According to ML-r²SCAN+rVV10, trigonal SrGeTeO6 (11-22)/cubic InSb (110), coincidence cell 2 (remark: this method failed a lab check) has a work of separation per unit area of 0.81 J m⁻².